These calculated values have been blurred a little, so none is exact.

With the approximate r²SCAN+rVV10 with HSE06 band edges functional, the conduction-band offset (RbLaSe2 minus Sb2Te3) for RbLaSe2(0001) (R-3m) deposited on Sb2Te3(0001) (R-3m) works out to about 2.9 eV.
We consider CdSe(110) (F-43m) deposited on K2Se3(100) (Cmc21), for which the approximate r²SCAN+rVV10 with HSE06 band edges conduction-band offset (CdSe minus K2Se3) is about -0.23 eV.
With approximate r²SCAN+rVV10 with HSE06 band edges, the conduction-band offset (NdOBr minus OsSb2) for P4/nmm NdOBr(001) on Pnnm OsSb2(010) (remark: 4f levels left out) is about 2.30 eV.
Within the approximate r²SCAN+rVV10 with HSE06 band edges approximation, the conduction-band offset (Ba2ZnN2 minus FeAs2) for Ba2ZnN2(001) (I4/mmm) deposited on FeAs2(101) (Pnnm) takes the value -0.7 eV.
When P-4m2 Ga2AsP(100) [zincblende (110)] on Fm-3m CaS(100) is treated with approximate r²SCAN+rVV10 with HSE06 band edges, the conduction-band offset (Ga2AsP minus CaS) is about -0.30 eV.
We report the approximate r²SCAN+rVV10 with HSE06 band edges conduction-band offset (FeSe2 minus InGaAs2) for Pnnm FeSe2(101) on P-4m2 InGaAs2(001) [zincblende (100)] as 1.0 eV.
The conduction-band offset (Si minus SrCu2O2) that approximate r²SCAN+rVV10 with HSE06 band edges assigns to Si(110) (Fd-3m) deposited on SrCu2O2(100) (I41/amd) is about -0.99 eV.
For the conduction-band offset (FeSe2 minus GeTe) for Pnnm FeSe2(101) on Fm-3m GeTe(100), the approximate r²SCAN+rVV10 with HSE06 band edges value is 0.8 eV.
If approximate r²SCAN+rVV10 with HSE06 band edges is used for AgInS2(110) (I-42d) deposited on GeS(100) (Pnma), the resulting conduction-band offset (AgInS2 minus GeS) is about -0.66 eV.
This section concerns I4/mmm Ca4P2O(101) on R-3 Te4O9(0001), whose conduction-band offset (Ca4P2O minus Te4O9) in approximate r²SCAN+rVV10 with HSE06 band edges is about -0.2 eV.
Applied to InSb(110) (F-43m) deposited on MgB7(011) (Imma), approximate r²SCAN+rVV10 with HSE06 band edges gives the conduction-band offset (InSb minus MgB7) as about -1.3 eV.
The approximate r²SCAN+rVV10 with HSE06 band edges prediction for the conduction-band offset (MoSe2 minus Li3P) of MoSe2(0001) (P63/mmc) deposited on Li3P(10-10) (P63/mmc) is about -0.8 eV.
The conduction-band offset (Sb2Se3 minus XeF4) obtained with approximate r²SCAN+rVV10 with HSE06 band edges for Sb2Se3(100) (Pnma) deposited on XeF4(10-2) (P21/c) is about -1.35 eV.
Q: What is the approximate r²SCAN+rVV10 with HSE06 band edges conduction-band offset (CaTiO3 minus PbS) for CaTiO3(100) (Pnma) deposited on PbS(110) (Fm-3m)? A: -0.02 eV.
The approximate r²SCAN+rVV10 with HSE06 band edges value of the conduction-band offset (GdTaO4 minus Sb2Te3) for GdTaO4(001) (P2/c) deposited on Sb2Te3(0001) (R-3m) (remark: 4f levels left out) is about 2.3 eV.
Property: conduction-band offset (KNO3 minus MoS2); system: KNO3(11-20) (R3m) deposited on MoS2(0001) (P63/mmc); approximate r²SCAN+rVV10 with HSE06 band edges value: 1.44 eV.
